Approximate values: calculated results with some random noise added.

If you need the segregation energy relative to the bulk for a-Ti₀.₅₀Si₀.₅₀/Si (contact sample 5, dopant: B_Si, plane 5, site 1, NN: 4 Si), approximate HSE06 + spin-orbit coupling gives about -0.94 eV.
Density functional theory with approximate HSE puts the pairing energy (Ga_{Ge}′ + N_{Ge}′ → (Ga_{Ge}–N_{Ge})′′, > 0 is attractive) for a Ga–N defect pair (Ga_{Ge}–N_{Ge}) in diamond-cubic Ge (Fd-3m) at about 0.43 eV.
Modelling a Hf–N defect pair (Hf_{Ge}–N_{O}) in alpha-quartz GeO₂ (P3₁21) with approximate HSE, one finds that the pairing energy (neutral pair from neutral constituents, > 0 is attractive) is about -0.22 eV.
Checked the approximate HSE06 + spin-orbit coupling ΔEv (first layer relative to the second layer) for the Zn₀.₂₅Mg₀.₇₅Se/Hg₀.₅Zn₀.₅Se interface, strained to InP (001) and got about -0.82 eV.
Based on approximate HSE, the E(+2/+1) - E_VBM for a beryllium–oxygen divacancy (v_{Be}–v_{O}) in wurtzite BeO (P6₃mc) is estimated at 0.2 eV.
What does approximate HSE give for the E_CBM - E(0/-1) of an In–Ta defect pair (In_{Hf}–Ta_{Hf}) in monoclinic HfO₂ (P2₁/c)? 1.0 eV.
In the case of the Cd₀.₂₅Zn₀.₇₅O/Mg₀.₁₈₇₅Zn₀.₈₁₂₅O interface, strained to ZnO (0001) (remark: this method failed a lab check: barrier for holes), the ΔEv (first layer relative to the second layer) from approximate HSE06 + spin-orbit coupling is 0.0 eV.
Modelling Fm-3m HfO2(111) on P63/mmc InSe(0001) with approximate r²SCAN+rVV10 with HSE06 band edges, one finds that the ΔEv (film relative to the substrate) is -2.5 eV.
System: a P–H defect pair (P_{Si}–Hᵢ) in alpha-quartz SiO₂ (remark: P_Si–H_i(+2) is lower with its parts further apart); functional: approximate HSE; pairing energy (EF at the VBM, > 0 is attractive): -1.53 eV.
For the GaAs₀.₈₁₂₅P₀.₁₈₇₅/In₀.₁₂₅Al₀.₈₇₅P interface, strained to In₀.₁₂₅Al₀.₈₇₅P (001), we find the approximate HSE06 + spin-orbit coupling ΔEv (first layer relative to the second layer) to be 1.21 eV.
The value we adopt for the approximate r²SCAN with HSE06 band edges Schottky barrier to the valence band of a V/Ga₂AsP(001) stack (remark: this method failed a lab check: a barrier's change between two contacts on one III–V crystal; this method failed a lab check: a barrier's change between two nitrides or other such compounds on Si or Ge) is 0.4 eV.
Estimated ΔEc (top layer relative to the bottom layer) for GeSe on GeH (approximate r²SCAN+rVV10 with HSE06 band edges): about 0.2 eV.
According to approximate HSE, the energy change on moving the impurity from the main interface site to a substitutional site in the silicon interior for the Si₀.₇₅Ge₀.₂₅/Si(110) heterostructure with an interfacial Ge or Si atom replaced by Se (1.19×10¹⁴ cm⁻²) (remark: the alloy is an ordered stand-in) equals 0.11 eV.
